Machine-learning estimates, not calculations

- cubic ZrN(100) covered by tetragonal Nb₅Te₄(110): ML-estimated r²SCAN+rVV10 work of separation 1.05 J/m²
- I4/mmm TiGa3(112) on Ibam Ti6Ge5(010): ML-estimated r²SCAN+rVV10 work of separation 2.71 J/m²
- hexagonal WS₂(0001) covered by tetragonal Ta₂B(001): ML-estimated r²SCAN+rVV10 (remark: this method failed a lab check: work of separation) work of separation 1.36 J/m²
- orthorhombic Ca₂Sn(100) covered by orthorhombic BeSiN₂(010): ML-estimated r²SCAN+rVV10 work of separation 1.64 J/m²
- Sn-terminated SrSnO₃(010) with a Cu(001) overlayer: ML-estimated r²SCAN+rVV10 (remark: this method failed a lab check: a work of adhesion's change between two substrates) work of separation 1.7 J/m²
- I41/amd Sn(101) on Fm-3m K2S(110): ML-estimated r²SCAN+rVV10 (remark: this method failed a lab check: work of separation) work of separation 0.7 J/m²
- orthorhombic AlGaN₂(010) [wurtzite (10-10)] covered by fcc Cu(111): ML-estimated r²SCAN+rVV10 (remark: this method failed a lab check: work of separation) work of separation 2.01 J/m²
- cubic TbHg(111) covered by cubic LaPd₃(111): ML-estimated r²SCAN+rVV10 work of separation 2.42 J/m²
- trigonal MgAl₂C₂(0001) covered by tetragonal GeO₂(100): ML-estimated r²SCAN+rVV10 work of separation 1.25 J/m²
- rhombohedral Ni₃C(011̄2) covered by cubic ZrRu(100): ML-estimated r²SCAN+rVV10 work of separation 4.59 J/m²
- monoclinic As₂Te₃(201) covered by hexagonal Zr(101̄1): ML-estimated r²SCAN+rVV10 (remark: this method failed a lab check: work of separation) work of separation 3.26 J/m²
- Ti₂N(110) with a Sn(100) overlayer: ML-estimated r²SCAN+rVV10 (remark: this method has passed no lab check, and failed one on pairs that react) work of separation 2.7 J/m²
- rhombohedral IrF₃(101̄1) covered by rhombohedral Al₂O₃(011̄2): ML-estimated r²SCAN+rVV10 work of separation 1.72 J/m²
- hexagonal YGa₂(0001) covered by tetragonal Ti₂N(110): ML-estimated r²SCAN+rVV10 work of separation 3.39 J/m²
- rhombohedral CuRhO₂(101̄4) covered by hexagonal TaSi₂(101̄0): ML-estimated r²SCAN+rVV10 (remark: this method failed a lab check: work of separation) work of separation 3.59 J/m²
- P63/mcm Ta5N6(10-10) on Fm-3m Au(111): ML-estimated r²SCAN+rVV10 work of separation 2.95 J/m²
- rhombohedral CaCN₂(011̄2) covered by cubic Sc₃InN(110): ML-estimated r²SCAN+rVV10 (remark: this method failed a lab check: work of separation) work of separation 1.26 J/m²
- trigonal SrMg₂N₂(0001) covered by tetragonal Hf₂Si(101): ML-estimated r²SCAN+rVV10 (remark: this method failed a lab check: work of separation) work of separation 2.11 J/m²
- OsB₂(110) with a Rh(001) overlayer: ML-estimated r²SCAN+rVV10 (remark: this method has passed no lab check, and failed one on pairs that react) work of separation 4.81 J/m²
- tetragonal Si₃Ge(112) [diamond structure (110)] covered by pyrochlore-type La₂Zr₂O₇(110): ML-estimated r²SCAN+rVV10 work of separation 1.26 J/m²
- Sb₂O₃(100) with a Re(0001) overlayer: ML-estimated r²SCAN+rVV10 (remark: this method failed a lab check: a work of adhesion's change between two substrates) work of separation 0.7 J/m²
- orthorhombic MgSiN₂(010) covered by hexagonal Ru(101̄1): ML-estimated r²SCAN+rVV10 (remark: this method failed a lab check: work of separation) work of separation 2.51 J/m²
- Pu2C3-type Y₂C₃(100) covered by cubic LaNi₂(100): ML-estimated r²SCAN+rVV10 work of separation 2.33 J/m²
- tetragonal ZnF₂(110) covered by orthorhombic Ca₃SiO(001): ML-estimated r²SCAN+rVV10 work of separation 1.73 J/m²
- zinc-blende BN(100) covered by body-centered cubic Nb(100): ML-estimated r²SCAN+rVV10 (remark: this method failed a lab check: work of separation) work of separation 3.72 J/m²
- B1 LiH(100) covered by tetragonal Ba₂Nb₅O₉(001): ML-estimated r²SCAN+rVV10 (remark: this method failed a lab check: work of separation) work of separation 1.39 J/m²
- I4/mcm Ba3TiS5(001) on Fm-3m MgSe(100): ML-estimated r²SCAN+rVV10 work of separation 0.53 J/m²
- TiN(001) with a Ba(110) overlayer: ML-estimated r²SCAN+rVV10 (remark: this method has passed no lab check, and failed one on pairs that react) work of separation 0.93 J/m²
- cubic Na₂S(110) covered by tetragonal ZnF₂(110): ML-estimated r²SCAN+rVV10 work of separation 1.3 J/m²
- tetragonal BaHI(001) covered by body-centered cubic Li(110): ML-estimated r²SCAN+rVV10 (remark: this method failed a lab check: work of separation) work of separation 0.27 J/m²
- Sn-terminated CaSnO₃(010) with a Cu(001) overlayer: ML-estimated r²SCAN+rVV10 (remark: this method failed a lab check: a work of adhesion's change between two substrates) work of separation 1.71 J/m²
- cubic YB₁₂(111) covered by hexagonal NbSe₂(0001): ML-estimated r²SCAN+rVV10 work of separation 1.13 J/m²